{"compound": "tetragonal SrAg7Al5", "space_group": "I41/amd", "method": "ML-r2SCAN meta-GGA", "bulk modulus [GPa]": 90}